Estimates from a network trained on simulations for possibly hypothetical materials (not simulated directly)

With ML-r2SCAN, we obtain for RbMg2InS4 [Cm] (at 300 K) a phonon thermal conductivity of the isotopically pure crystal of 1.99 W/m-K.
With ML-r2SCAN, we obtain for Ba3Th3At2O8 [C2/m] (at 300 K) a phonon thermal conductivity of the isotopically pure crystal of 2.42 W/m-K.
Calculations on Cs2TaCuTe2S2 [P-1] (temperature: 300) with ML-r2SCAN+rVV10 yield a lattice contribution to the thermal conductivity at 300 K (directional average, single isotope per element, r2SCAN + BTE) of 0.49 W/m-K.
With ML-r2SCAN+rVV10, we obtain for AgHg2InS4 [Pmn21] a lattice contribution to the thermal conductivity at 300 K (directional average, single isotope per element, r2SCAN + BTE) of 0.43 W/m-K.
Calculations on ZnCuAl2Te4 [P1] (calculated at 300 K) with ML-r2SCAN+rVV10 yield a phonon thermal conductivity of the isotopically pure crystal of 7.4 W/m-K.
With ML-r2SCAN, we obtain for AcLaSi2O7 [P-1] (temperature: 300) a lattice contribution to the thermal conductivity at 300 K (directional average, single isotope per element, r2SCAN + BTE) of 1.66 W/m-K.
With ML-r2SCAN, we obtain for Be4Si4Ge3N12 [P3m1] a lattice contribution to the thermal conductivity at 300 K (directional average, single isotope per element, r2SCAN + BTE) of 81 W/m-K.
Calculations on Sr7Si(BO3)6 [R-3] (calculated at 300 K) with ML-r2SCAN yield a phonon thermal conductivity of the isotopically pure crystal of 1.47 W/m-K.
Calculations on Sr3Lu4O9 [R3] (calculated at 300 K) with ML-r2SCAN yield a phonon thermal conductivity of the isotopically pure crystal of 3.4 W/m-K.
With ML-r2SCAN+rVV10, we obtain for ScOCl (scandium oxychloride) [Pmmn] (calculated at 300 K) a phonon thermal conductivity of the isotopically pure crystal of 8.3 W/m-K.
With ML-r2SCAN, we obtain for CdIn3AsTe4 [P1] (calculated at 300 K) a phonon thermal conductivity of the isotopically pure crystal of 3.10 W/m-K.
Calculations on ordered Na6Mo0.5W0.5As2N2 [P-1] (calculated at 300 K) with ML-r2SCAN yield a phonon thermal conductivity of the isotopically pure crystal of 1.19 W/m-K.